{"compound": "TaNi2(110) [I4/mmm] on a BaWO4(001) [I41/a] substrate", "method": "ML-r²SCAN+rVV10 with HSE06 band edges", "remark": "this method failed a lab check", "n-type Schottky barrier [eV]": 1.6}
{"compound": "Y2BiO2(101) [I4/mmm] on a CoCr2O4(100) [Fd-3m] substrate", "method": "ML-r²SCAN+rVV10 with HSE06 band edges", "remark": "this method failed a lab check", "n-type Schottky barrier [eV]": 1.9}